Estimates for ideal, clean interfaces

With estimated r2SCAN+rVV10, we obtain for VN(100) (Fm-3m) with a NbAs(101) (I41md) overlayer a W_sep of 1.65 J m⁻².